Neural-network predictions for possibly hypothetical materials (not calculations)

Task: estimate the ML-r2SCAN result for monoclinic NbAlO4 in P21/c, No. 14 (temperature: 300 K).
Answer: κL (isotopically pure) 6.4 W/(m K)

Q: What does ML-r2SCAN+rVV10 give for trigonal ordered Sr0.2Ba0.8S in P3121, No. 152 (temperature: 300 K)?
A: The κL (isotopically pure) is 3.9 W/(m K).

Task: estimate the ML-r2SCAN result for Ca2AsO3N in Pnma.
Answer: isotopically pure average lattice thermal conductivity at 300 K (r2SCAN, BTE) 2.90 W/(m K)

Task: estimate the ML-r2SCAN+U result for orthorhombic DyNiSO7H3 in Pnma, No. 62 (temperature: 300 K).
Answer: κL (isotopically pure) 2.16 W/(m K)

Q: What does ML-r2SCAN+rVV10 give for monoclinic ordered SrMg0.5ZnCd0.5S3 in C2/c, No. 15 (temperature: 300 K)?
A: The κL (isotopically pure) is 1.58 W/(m K).

Task: estimate the ML-r2SCAN result for Na2ScPuS4 in P2/m (at 300 K).
Answer: κL (isotopically pure) 3.4 W/(m K)

Task: estimate the ML-r2SCAN result for trigonal WSnCaO6 in P-31c, No. 163 (temperature: 300 K).
Answer: κL (isotopically pure) 5.1 W/(m K)

Q: What does ML-r2SCAN give for CsKBaSrI6 in P3221 (at 300 K)?
A: The κL (isotopically pure) is 0.269 W/(m K).

Q: What does ML-r2SCAN give for monoclinic PdYLaSe3 in P21/m, No. 11?
A: The isotopically pure average lattice thermal conductivity at 300 K (r2SCAN, BTE) is 1.55 W/(m K).

Task: estimate the ML-r2SCAN result for triclinic PbCs4O4 in P-1, No. 2 (temperature: 300 K).
Answer: κL (isotopically pure) 0.54 W/(m K)

Task: estimate the ML-r2SCAN+rVV10 result for monoclinic Cs6BrCl5 in C2/m, No. 12 (temperature: 300).
Answer: isotopically pure average lattice thermal conductivity at 300 K (r2SCAN, BTE) 0.79 W/(m K)

Task: estimate the ML-r2SCAN+rVV10 result for triclinic Ge4SeO3 in P-1, No. 2.
Answer: isotopically pure average lattice thermal conductivity at 300 K (r2SCAN, BTE) 4.2 W/(m K)

Q: What does ML-r2SCAN give for cubic Pa2Cd2O7 in Fd-3m, No. 227 (temperature: 300 K)?
A: The κL (isotopically pure) is 2.13 W/(m K).

Q: What does ML-r2SCAN+rVV10 give for Na2PtS2 in Pmmn?
A: The isotopically pure average lattice thermal conductivity at 300 K (r2SCAN, BTE) is 4.2 W/(m K).

Task: estimate the ML-r2SCAN+U result for Pb2FeTiO6 in P21/c (at 300 K).
Answer: κL (isotopically pure) 1.73 W/(m K)

Q: What does ML-r2SCAN+rVV10 give for monoclinic Sr5CaTe6 in C2/m, No. 12 (temperature: 300 K)?
A: The κL (isotopically pure) is 7.3 W/(m K).

Task: estimate the ML-r2SCAN result for perovskite CrScO3 (temperature: 300 K).
Answer: κL (isotopically pure) 6.1 W/(m K)

Task: estimate the ML-r2SCAN result for tetragonal AuK3O2 in P42/mnm, No. 136 (temperature: 300 K).
Answer: κL (isotopically pure) 1.49 W/(m K)

Task: estimate the ML-r2SCAN result for orthorhombic PuCuKS3 in Cmcm, No. 63 (temperature: 300 K).
Answer: κL (isotopically pure) 2.34 W/(m K)

Q: What does ML-r2SCAN give for Sr4N2Se in Cmcm?
A: The isotopically pure average lattice thermal conductivity at 300 K (r2SCAN, BTE) is 1.78 W/(m K).

Task: estimate the ML-r2SCAN+rVV10 result for orthorhombic CdSr2Sb2 in Cmc21, No. 36 (temperature: 300).
Answer: isotopically pure average lattice thermal conductivity at 300 K (r2SCAN, BTE) 1.24 W/(m K)

Q: What does ML-r2SCAN give for orthorhombic CaBa2Ge2O7 in Cmmm, No. 65 (temperature: 300 K)?
A: The κL (isotopically pure) is 3.04 W/(m K).

Task: estimate the ML-r2SCAN result for CdZnS2 in R3m.
Answer: isotopically pure average lattice thermal conductivity at 300 K (r2SCAN, BTE) 10.9 W/(m K)

Task: estimate the ML-r2SCAN result for monoclinic Sr2VB2O6 in C2/m, No. 12 (temperature: 300 K).
Answer: κL (isotopically pure) 4.3 W/(m K)